Within ML-r²SCAN, an amorphous SiO2/HfO2 gate stack with 50% Lu–50% Th oxide dipole layer (remark: a learned potential made the glass; this method failed a lab check; the HfO2 is largely crystalline) is found to have a ΔV_th of -0.285 V.
S on N's site in CaMg3SiN4 (I41/a) was studied in ML-r2SCAN with HSE06 band edges (remark: further charges may be stable), where its (0/1+) level relative to the valence band maximum equals 3.54 eV.
Within ML-r2SCAN+rVV10, SrAu2O4(112) (I4_1/a)/ScNiBi(110) (F-43m) (remark: this method failed a lab check) is found to have a work of separation per unit area of 3.76 J/m^2.
ZnCa3Se4O16 (P-1) was studied in ML-HSE, where its ε_inf equals 2.86.
Within ML-r²SCAN, PtTbSb (F-43m) (temperature: 300) is found to have an isotope-pure κ_ph at room temperature, averaged over directions (BTE, r2SCAN) of 4.9 W/m·K.
Bi9Sn3Sc4Mg2 (R3m) was studied in ML-r2SCAN+rVV10, where its G-modulus equals 18.3 GPa.
Within ML-r2SCAN+rVV10, melt-quenched amorphous Al0.34Si0.26Hf0.23Ta0.17Ox (remark: a learned potential made the glass) is found to have an E of 105 GPa.
Within ML-r²SCAN, GaSi3C3N (R3m) is found to have a mean linear CTE at room temperature of 2.7 ×10⁻⁶ K⁻¹.
Si2ON2(010) surface (Ima2) was studied in ML-r²SCAN, where its surface energy γ equals 2.40 J/m^2.
a LuPd(100) (Pm-3m)/GaAs(110) (F-43m) Schottky contact was studied in ML-r2SCAN+rVV10 with HSE06 band edges (remark: this method failed a lab check), where its n-type Schottky barrier height equals 0.68 eV.
SnNiHf (F-43m) was studied in ML-r²SCAN (remark: without LO-TO splitting), where its highest optical phonon frequency at Γ equals 218 cm^-1.
Within ML-r2SCAN+U, SrMn3C4O12 (Pbcm) is found to have a CBM effective mass of 1.71 m₀.